Surrogate-model predictions

| Crystal | Method | Remark | Work of separation [J/m2] |
|---|---|---|---|
| Ag (100) on a V3Ge (100) substrate | ML-r2SCAN+rVV10 | - | 2.48 |
| ZnCr2O4 (100) on a CoO (100) substrate | ML-r2SCAN+rVV10 | - | 1.49 |
| Fd-3m Ge(111) on F-43m ZnSe(111)B | ML-r2SCAN+rVV10 | - | 0.95 |
| WTe2 (001) on a ZnSe (110) substrate | ML-r2SCAN+rVV10 | this method failed a lab check: work of separation | 0.23 |
| Os (0001)/rutile-structured IrO2 (110) | ML-r2SCAN+rVV10 | this method has passed no lab check, and failed one on pairs that react | 2.65 |
| LaMg3 (110) on a Nb3Ge (110) substrate | ML-r2SCAN+rVV10 | - | 2.83 |
| Cmcm YSi(111) on P6/mmm VB2(10-12) | ML-r2SCAN+rVV10 | - | 2.87 |
| Fm-3m Li3Sb(111) on I4/m Ga2Te5(100) | ML-r2SCAN+rVV10 | - | 0.54 |
| Zr5Te4 (110) on a TaC (100) substrate | ML-r2SCAN+rVV10 | - | 1.28 |
| Y (0001)/Ti-terminated orthorhombic perovskite-structured CaTiO3 (010) | ML-r2SCAN+rVV10 | this method failed a lab check: a work of adhesion's change between two substrates | 2.69 |
| P4/mmm Sr2Nb5O9(001) on Fd-3m C(100) | ML-r2SCAN+rVV10 | this method failed a lab check: work of separation | 3.28 |
| Ni3Si (110) on a KF (100) substrate | ML-r2SCAN+rVV10 | this method failed a lab check: work of separation | 0.5 |
| Ra (110) on a LuIr2 (100) substrate | ML-r2SCAN+rVV10 | - | 2.13 |
| P-3m1 Sc2C(0001) on Pnma SrIn2O4(100) | ML-r2SCAN+rVV10 | this method failed a lab check: work of separation | 4.43 |
| BiPO4 (10-10) on a ScPtSb (110) substrate | ML-r2SCAN+rVV10 | - | 1.59 |
| Ga(010) on Al2O3(11−20) (corundum structure) | ML-r2SCAN+rVV10 | this method failed a lab check: a work of adhesion's change between two substrates | 0.95 |
| P42/mnm MoO2(100) on R-3m BaTiF6(01-12) | ML-r2SCAN+rVV10 | this method failed a lab check: work of separation | 0.64 |
| Im-3m Ta(100) on Pm-3m BaSnO3(100) | ML-r2SCAN+rVV10 | this method failed a lab check: work of separation | 3.25 |
| Ag (100) on an InVO4 (010) substrate | ML-r2SCAN+rVV10 | this method failed a lab check: work of separation | 0.89 |
| PbS (100) on a WS2 (0001) substrate | ML-r2SCAN+rVV10 | - | 0.37 |
| Ti3Se4 (10-10) on a Bi2Ru2O7 (110) substrate | ML-r2SCAN+rVV10 | - | 2.4 |
| Ti3AlC2 (0001) on a HfRu (110) substrate | ML-r2SCAN+rVV10 | - | 4.28 |
| hexagonal ZnS (0001)A [4H polytype] on an YI3 (0001) substrate | ML-r2SCAN+rVV10 | - | 0.64 |
| P2/c InNbO4(010) on R-3m RbTmO2(10-14) | ML-r2SCAN+rVV10 | - | 1 |
| SrO2 (001) on a BaNiF6 (11-20) substrate | ML-r2SCAN+rVV10 | - | 0.67 |
| SrMnO3 (100) on a MoO3 (100) substrate | ML-r2SCAN+rVV10 | - | 1.12 |
| Cu (111)/Ti-terminated 211 MAX-structured Ti2GaC (0001) | ML-r2SCAN+rVV10 | this method has passed no lab check, and failed one on pairs that react | 4.17 |
| Ir(001) on Ta-ended TaN(10−12) (tungsten carbide structure) | ML-r2SCAN+rVV10 | this method has passed no lab check, and failed one on pairs that react | 6.01 |
| PdGa (100) on an In (110) substrate | ML-r2SCAN+rVV10 | - | 1.73 |
| Cu2WS4 (001) on a K2O (111) substrate | ML-r2SCAN+rVV10 | - | 0.33 |
| YIr2 (111) on a Ti2GaN (0001) substrate | ML-r2SCAN+rVV10 | - | 4.35 |
| Nb3S4 (10-10) on a HfC (100) substrate | ML-r2SCAN+rVV10 | - | 1.78 |